Estimated by a model fitted to DFT

According to surrogate HSE06, Ba on Al's site next to interstitial H in alpha-Al2O3 in R-3c has a binding energy (Fermi level at mid-gap) of 1.17 eV.